Estimates, from a fitted model

ML-estimated elastic stiffness constant C13 [GPa]
BaBrCl | 21.9
Li1 Mo1 Na1 O4 (P63, #173) | 32.7
HfNi2Pd3 | 136
Ce0.5Sm0.5Si2Ru2 | 86
Ag0.5Ge0.5 | 59
VSi1.95Au0.05 | 73
YNi2CGe2 | 92
B2 Cl5 P1 | 4.48
Cs1 F4 Y1 | 29.1
H2 O2 Sr1 | 10.4
germanium carbide | 73
Ce1 Os2 Sn2 | 92